Task: estimate the ML-r²SCAN+rVV10 with HSE06 band edges result for cubic cesium hexachlorostannate (110)/cubic germanium (110), coincidence cell 2.
Answer: ΔE_v (Cs2SnCl6 relative to Ge) -3.49 eV

Task: estimate the ML-r²SCAN+rVV10 with HSE06 band edges result for cubic sodium bromide (100)/cubic SiGe (110).
Answer: ΔE_v (NaBr relative to SiGe) -2.78 eV